* Ac2Mg3ZnH6C6O16 (#8): ML-r2SCAN effective hole mass 4.8 m₀
* KBaHfTaO6 (F-43m): ML-r2SCAN effective hole mass 2.23 m₀
* Mg2AlCr3S8 (R-3m): ML-r2SCAN+rVV10 effective hole mass 3.12 m₀
* stannite Ag2ZnSnTe4: ML-r2SCAN effective hole mass 0.45 m₀
* rubidium magnesium chloride (Rb4Mg3Cl10) (#139): ML-r2SCAN+rVV10 effective hole mass 4.0 m₀
* Rb3KTl2Br6 (C2/m): ML-r2SCAN+rVV10 effective hole mass 5.1 m₀
* Li5CuS3 (C2/c): ML-r2SCAN effective hole mass 1.31 m₀
* Sc5C2Br9 (P31c): ML-r2SCAN effective hole mass 10.8 m₀
* cesium magnesium hydride (CsMg5H11) (#4): ML-r2SCAN+rVV10 effective hole mass 1.92 m₀
* C14H16N6O2 (#9): ML-r2SCAN+rVV10 effective hole mass 9.3 m₀
* MgGa2O4 (Cmcm): ML-r2SCAN+U effective hole mass 2.38 m₀
* francium thorium selenide (Fr2ThSe3) (#156): ML-r2SCAN+rVV10 effective hole mass 1.74 m₀
* YSc3Zn4Ag4F24 (#14): ML-r2SCAN effective hole mass 19.4 m₀
* CaTiC3N6 (#157): an ML model of a calculation of effective masses (r2SCAN on HSE06's structure, without spin-orbit coupling) direction-averaged hole mass 1.67 m₀
* KUO2(BO3) (#57): ML-r2SCAN effective hole mass 3.12 m₀
* InWO4F (#12): ML-r2SCAN effective hole mass 6.0 m₀
* C4H16F2CuN4O8 (P-1): ML-r2SCAN+rVV10 effective hole mass 27.6 m₀
* C7H5Cl2N3 (#2): ML-r2SCAN+rVV10 effective hole mass 6.0 m₀
* copper cobalt aluminum oxide (CuCoAlO4) (#74): ML-r2SCAN+U effective hole mass 2.41 m₀
* Cs6K3Pa3Te8P16 (#127): ML-r2SCAN+rVV10 effective hole mass 1.66 m₀
* Cd5Te4Se (P3m1): ML-r2SCAN effective hole mass 0.75 m₀
* cesium sodium gallium iodide (CsNaGa2I8) (#148): ML-r2SCAN+rVV10 effective hole mass 3.6 m₀
* LaBe2B2O6F (#31): ML-r2SCAN+rVV10 effective hole mass 3.9 m₀
* molybdenum titanium niobium oxide (MoTiNb2O10) (#1): ML-r2SCAN effective hole mass 3.8 m₀